bilayer HgCl2 was studied in ML-r2SCAN+rVV10 (remark: this method failed a lab check), where its work of separation equals 0.275 J/m².
a TiNi/CdSe(10-10) stack was studied in ML-r2SCAN, where its interface energy equals -0.04 J/m².
Ga3AlP4 (P-43m) was studied in ML-r2SCAN+rVV10, where its formation energy equals -0.57 eV/atom.
The (001) surface of Sb2SiSe5 (C2/m) was studied in ML-r2SCAN+rVV10, where its surface energy equals 0.17 J/m2.